{"formula": "non-crystalline Ge11Te78Se11", "xc": "ML-r2SCAN with HSE06's shift", "remark": "a learned potential made the glass; this method failed a lab check", "estimated Tauc gap [eV]": 0.62}
{"formula": "a-ZrO2 with a Be metal gate, interfacial oxygen 2 nm⁻²", "xc": "ML-r²SCAN", "remark": "a learned potential made the glass; this method failed a lab check", "gate electrode EWF [eV]": 3.68}
{"formula": "rhombohedral K2Pb(SeO4)2", "sg": "No. 166", "case": "As substitutional on Pb", "xc": "ML-r2SCAN with HSE06 band edges", "remark": "further charges may be stable", "(+/0) level relative to the valence band maximum [eV]": 2.96}
{"formula": "Zr12Mn6BAs2P3", "sg": "Pc", "xc": "ML-r²SCAN", "bulk elastic modulus [GPa]": 117}
{"formula": "(10-1) monoclinic Li2CaP2S6·8H2O surface", "sg": "No. 15", "case": "from the bulk band edges", "xc": "ML-HSE06", "ionization potential (IP) [eV]": 6.31}
{"formula": "hexagonal Ca3Th2Ge3", "sg": "No. 193", "xc": "ML-r²SCAN", "heat of formation [eV atom⁻¹]": -0.71}
{"formula": "Li2Mg3Ge12Te8Se8", "sg": "Cmcm", "xc": "ML-HSE06", "estimated band-gap energy [eV]": 0.89}
{"formula": "VHfN2", "sg": "R-3m", "case": "(10-14) surface", "xc": "an ML model of the study of adsorption in HSE06 (starting from r2SCAN's structures)", "adsorption energy E_ads of S at the HSE06 level [eV]": -1.37}